Surrogate-model predictions

crystal; functional; remark; ideal work of separation [J m⁻²]
Imm2 Cu2SnTe3(010)/P21/m molybdenum ditelluride (001) interface; estimated r2SCAN+rVV10; -; 0.26
P63/mmc palladium monotelluride (10-10)/Fm-3m rubidium hexachlorostannate (110) interface; estimated r2SCAN+rVV10; this method failed a lab check: work of separation; 0.2